Estimates for ideal, clean interfaces

Pm-3m BaNbO3(110) on Pm-3m LaMg(100) by ML-estimated r2SCAN+rVV10 -> work of separation 1.66 J/m²
I4₁/amd YVO₄(110)/Pnma LaYO₃(110) by ML-estimated r2SCAN+rVV10 -> work of separation 1.4 J/m²
Fm-3m CdF₂(111)/P-3m1 Ho₂O₂Se(0001) by ML-estimated r2SCAN+rVV10 -> work of separation 1.61 J/m²
Pm-3m ThTe(110)/Im-3m Mo(110) by ML-estimated r2SCAN+rVV10 -> work of separation 2.99 J/m²
Pm-3m TiRu(111)/Pmn2₁ Cu₂CdGeS₄(010) by ML-estimated r2SCAN+rVV10 (remark: this method failed a lab check: work of separation) -> work of separation 2.36 J/m²
P6₃/mmc Co(0001)/P6₃/mmc BaAgP(11-20) by ML-estimated r2SCAN+rVV10 (remark: this method failed a lab check: work of separation) -> work of separation 2.16 J/m²
interface between La(111) and Sr-terminated SrZrO₃(010) (orthorhombic perovskite structure) by ML-estimated r2SCAN+rVV10 (remark: this method failed a lab check: a work of adhesion's change between two substrates) -> work of separation 1.3 J/m²
Fddd TiGe₂(111)/I4₁/amd YSi₂(101) by ML-estimated r2SCAN+rVV10 -> work of separation 2.09 J/m²
Pa-3 CuS₂(110)/Fd-3m CoAl₂O₄(110) by ML-estimated r2SCAN+rVV10 (remark: this method failed a lab check: work of separation) -> work of separation 1.26 J/m²
Fm-3m K₂PtCl₆(111)/P-3m1 MgO₂H₂(0001) by ML-estimated r2SCAN+rVV10 -> work of separation 0.36 J/m²
Cmcm La₃TaO₇(100)/P4/nmm NdSF(001) by ML-estimated r2SCAN+rVV10 -> work of separation 0.73 J/m²
P63/mmc Re(0001) on F-43m BeTe(111)A by ML-estimated r2SCAN+rVV10 (remark: this method failed a lab check: work of separation) -> work of separation 2.02 J/m²
C2/m Hf2Te(100) on P63/mmc Zr(10-11) by ML-estimated r2SCAN+rVV10 -> work of separation 2.61 J/m²
Imma Zn₂SnO₄(010) [spinel (110)]/Pn-3m Cu₂O(110) by ML-estimated r2SCAN+rVV10 -> work of separation 1.56 J/m²
R-3m SrSn₂As₂(0001)/P-3m1 Ge₂Sb₂Te₅(0001) by ML-estimated r2SCAN+rVV10 (remark: this method failed a lab check: work of separation) -> work of separation 0.43 J/m²
Pnma NiGe(011)/I4/mcm KInTe₂(110) by ML-estimated r2SCAN+rVV10 (remark: this method failed a lab check: work of separation) -> work of separation 0.81 J/m²